Estimated by a model fitted to DFT

corundum (alumina), aluminum-site strontium adjacent to oxygen-site fluorine
functional: estimated HSE06 hybrid DFT
remark: shallow levels aren't counted
charge-state transition level (+1/0) referenced to the VBM: 0.78 eV

iridium, niobium–vacancy pair moving on the iridium sublattice
functional: ML-estimated r2SCAN meta-GGA
migration barrier: 2.46 eV

3C-silicon carbide in No. 216, diffusion of interstitial rhenium, charge state +3
functional: surrogate HSE06 hybrid DFT
migration barrier: 2.92 eV

α-calcium fluoride, manganese interstitial defect adjacent to a lithium interstitial defect
functional: ML-estimated HSE06 hybrid DFT
remark: shallow levels aren't counted
charge-state transition level (+2/+1) referenced to the VBM: 5.82 eV